Formula	Symmetry	Case	Theory	Remark	Result
V2MgCuO6	#2	paired V-on-Mg and Mg-on-V antisites, charge: 0	ML-r2SCAN+U	-	energy to exchange two nearby atoms 0.68 eV
interface of GaAsSb (93.75% Sb) with GaAsP (68.75% P), strained to InAs (001)	-	-	ML-HSE06 + spin-orbit coupling	this method failed a lab check	electron barrier from the first layer into the second -0.45 eV
InMgBO4 warwickite	-	-	ML-DFT-r2SCAN	-	mean lattice thermal conductivity with one isotope of each element at 300 K by the Boltzmann equation in r2SCAN 8.8 W/(m K)
HgAg2SiSe2S2	#42	(010) surface plane	ML-r2SCAN+rVV10	-	surface energy 0.46 J/m²
SnAl3KP4	#160	-	ML-r2SCAN+rVV10	-	mean electron effective mass 0.44 electron masses
interface of In0.25Ga0.75As0.3125Sb0.6875 with InAsP (12.5% P), strained to InAs (110)	-	-	ML-HSE06 + spin-orbit coupling	this method failed a lab check	electron barrier from the first layer into the second -0.46 eV
UMgBa2O6	#225	magnesium diffusing interstitially, ion charge: 2, path: the easiest	ML-HSE06 on a learned potential's paths	-	migration barrier 0.62 eV
Hg0.0625Cd0.9375S/InP on InAs(001)	-	-	ML-HSE06 + spin-orbit coupling	this method failed a lab check	hole barrier from the first layer into the second -0.77 eV
Sc6Fe2Ge	Immm	-	ML-DFT-r2SCAN	-	plasma frequency 1.48 eV
SrRbBr3	#62	(001) surface plane	ML-DFT-r2SCAN	-	ionization potential 6.77 eV
Te3MgLa6O18Br2	#146	-	ML-DFT-HSE06	-	predicted band gap 4.19 eV
melt-quenched amorphous Si3Se97	-	-	ML-DFT-r2SCAN	a learned potential made the glass	static dielectric constant 7.8